Estimated by a model fitted to DFT

trigonal Sc2C(01-11) on top of CsCl-type PrMg(110) by ML-r2SCAN+rVV10 => work of separation 1.8 J/m^2
P-3m1 PdTe2(0001) on P63/mcm Zr5Al3C(0001) by ML-r2SCAN+rVV10 => work of separation 2.5 J/m^2
inverse perovskite Ti3InN(100) on top of face-centered cubic Ag(111) by ML-r2SCAN+rVV10 => work of separation 2.2 J/m^2
face-centered cubic Ag(111) on top of 4H-CdBr2(0001) by ML-r2SCAN+rVV10 (remark: this method failed a lab check: work of separation) => work of separation 0.4 J/m^2